Surrogate-model predictions

Q: What does ML-HSE06 give for a single Be atom replacing C paired with F at a site normally held by C at nearest-neighbour distance in 4H-SiC (P63mc)?
A: The binding energy in the neutral charge state is 4.32 eV.

Task: estimate the ML-HSE06 result for a complex of a Pt atom occupying a Si site and an O interstitial in SiGe, ordered as zinc blende (the real alloy is random).
Answer: association energy for Pt_Si(-2) + O_i(0) → Pt_Si–O_i(-2) 0.35 eV

Q: What does surrogate HSE06 give for the Sc_Zn-Y_Ga complex in InGaZnO4 (P2/m) (an ordered alloy)?
A: The pair binding energy for a Fermi level at the valence band's top is 0.03 eV.

Task: estimate the estimated HSE06 result for In at a site normally held by Ga paired with C at an interstitial site at nearest-neighbour distance in zinc-blende GaP (F-43m).
Answer: pair binding energy (In_Ga(0) + C_i(-2) → In_Ga–C_i(-2)) 0.1 eV

Task: estimate the estimated HSE06 result for I on O's site next to Zr on Hf's site in monoclinic HfO2.
Answer: binding energy of the complex formed via I_O(0) + Zr_Hf(0) → I_O–Zr_Hf(0) 0.38 eV

Q: What does ML-estimated HSE06 give for a complex of silver at a silicon site and the silicon vacancy in diamond cubic Si?
A: The binding energy (positive if they attract) (Ag_Si(-1) + v_Si(-1) → Ag_Si–v_Si(-2)) is 3.02 eV.

Q: What does surrogate HSE06 give for the Cl-on-C substitution and a single C interstitial side by side in C (Fd-3m)?
A: The stabilization energy of the pair in Cl_C(0) + C_i(0) → Cl_C–C_i(0) is 6.18 eV.

Q: What does ML-predicted HSE06 give for the V_Zr defect paired with Sc occupying one Zr site at nearest-neighbour distance in Hf0.5Zr0.5O2 in hafnia's polar orthorhombic form, with Hf and Zr in alternate (001) planes?
A: The stabilization energy of the pair in Sc_Zr(-1) + v_Zr(0) → Sc_Zr–v_Zr(-1) is 0.32 eV.

Q: What does surrogate HSE06 give for the nearest-neighbour pair of O substituting for N and C at an interstitial site in beta-Si3N4?
A: The binding energy (attraction positive) for O_N(+1) + C_i(0) → O_N–C_i(+1) is 0.94 eV.

Q: What does estimated HSE06 give for substitutional Na on the Ga sublattice next to a V_Ga vacancy in zinc-blende GaAs (F-43m)?
A: The energy lowering upon pairing, Na_Ga(-2) + v_Ga(-2) → Na_Ga–v_Ga(-4) is -0.55 eV.

Task: estimate the estimated HSE06 result for a complex of an extra Li atom between lattice sites and an extra Li atom between lattice sites at nearest-neighbour separation in germanium.
Answer: charge-conserving binding energy for Li_i(+1) + Li_i(+1) → Li_i–Li_i(+2) -0.24 eV

Q: What does ML-predicted HSE06 give for a nearest-neighbor pair of a potassium atom at an interstitial site and a molybdenum atom occupying a tungsten site in 2H-WS2 (P63/mmc)?
A: The fixed-charge binding energy (q = +1) is -0.07 eV.

Q: What does ML-estimated hybrid DFT (HSE06) give for Cl on S's site next to interstitial vanadium (V, which isn't a vacancy) in 2H-MoS2 (P63/mmc)?
A: The pairing energy ((Cl_S-vanadium_i)^× formed from Cl_S^× + vanadium_i^×, positive if bound) is 0.61 eV.

Task: estimate the ML-estimated HSE06 result for a complex of the Y-on-Zr substitution and B on the Zr sublattice at nearest-neighbour separation in monoclinic ZrO2 (P21/c).
Answer: binding energy (positive if they attract) (B_Zr(-1) + Y_Zr(-1) → B_Zr–Y_Zr(-2)) 0.26 eV

Task: estimate the ML-estimated HSE06 result for one Fe atom in an interstitial position and one Sn atom in place of a host Al atom side by side in wurtzite AlN (P63mc).
Answer: Fermi-level-dependent binding energy at mid-gap -0.39 eV

Q: What does ML-estimated HSE06 give for the N_O-V_Si complex in low quartz (SiO2)?
A: The neutral-state association energy is 3.3 eV.

Task: estimate the ML-predicted HSE06 result for the Be_i-K_i pair in alpha-GaN.
Answer: binding energy for all-neutral constituents -0.11 eV

Task: estimate the ML-HSE06 result for one Ge atom in place of a host W atom with an extra F atom between lattice sites as its nearest neighbour in bulk 2H-WSe2.
Answer: binding energy (positive if they attract) (Fermi level at mid-gap) -0.23 eV

Task: estimate the surrogate HSE06 result for a complex of Mo substituting for Ge and Zn at a site normally held by Ge at nearest-neighbour separation in quartz-type GeO2.
Answer: charge-conserving binding energy for Mo_Ge(+1) + Zn_Ge(-2) → Mo_Ge–Zn_Ge(-1) 1.84 eV

Q: What does ML-HSE06 give for Ga on the Zn site paired with an extra, interstitial Li atom in wurtzite ZnO?
A: The energy released by the reaction Ga_Zn(+1) + Li_i(+1) → Ga_Zn–Li_i(+2) is -0.56 eV.

Q: What does ML-estimated HSE06 give for a nearest-neighbor pair of a Be_i interstitial and a Hf_Ti substitution in anatase TiO2?
A: The binding energy associated with Hf_Ti(0) + Be_i(+2) → Hf_Ti–Be_i(+2) is -0.09 eV.

Task: estimate the ML-HSE06 result for the Fe_i defect next to a vacancy on the N sublattice in cubic BN.
Answer: neutral binding energy 4.34 eV

Task: estimate the ML-HSE06 result for the I_O substitutional defect directly beside a single As atom replacing O in litharge-type SnO.
Answer: energy released by the reaction As_O(-1) + I_O(+1) → As_O–I_O(0) 0.41 eV

Q: What does ML-estimated HSE06 give for a complex of substitutional Ge on the Al sublattice and interstitial Mn in sapphire (Al2O3)?
A: The charge-neutral pair binding energy is 1.84 eV.

Q: What does ML-estimated HSE06 give for Na on the Zn sublattice next to the K_Zn substitutional defect in zinc-blende ZnS?
A: The pair binding energy (K_Zn(+1) + Na_Zn(-1) → K_Zn–Na_Zn(0)) is 0.65 eV.

Task: estimate the ML-estimated HSE06 result for the Cd_Si-Na_Si complex in orthorhombic Si2N2O.
Answer: energy lowering upon pairing, Cd_Si(0) + Na_Si(0) → Cd_Si–Na_Si(0) 1.67 eV

Q: What does estimated HSE06 give for a nearest-neighbor pair of substitutional tungsten on the scandium sublattice and fluorine replacing an oxygen atom in bixbyite Sc2O3?
A: The fixed-charge binding energy (q = 0) is 0.68 eV.

Task: estimate the ML-HSE06 result for F on O's site next to Te on O's site in rutile SnO2.
Answer: energy released by the reaction F_O(+1) + Te_O(+6) → F_O–Te_O(+7) -1.19 eV

Task: estimate the ML-predicted HSE06 result for F at a site normally held by P directly beside a vacancy left by a missing P atom in cubic InP (F-43m).
Answer: pair binding energy for a Fermi level at the valence band's top -0.65 eV

Q: What does ML-predicted HSE06 give for interstitial Si paired with K at an interstitial site at nearest-neighbour distance in hafnon, HfSiO4?
A: The binding energy of the pair in charge state +5 is -1.11 eV.

Q: What does ML-predicted HSE06 give for the first-neighbour pair formed by a single Li atom replacing Y and substitutional Ti on the Y site in cubic Y2O3?
A: The reaction energy gain for Li_Y(-2) + Ti_Y(+1) → Li_Y–Ti_Y(-1) is 0.85 eV.

Q: What does ML-predicted HSE06 give for Sc on the Ga sublattice in the first coordination shell of a single S atom replacing O in monoclinic Ga2O3?
A: The binding energy with pair and constituents neutral is -0.31 eV.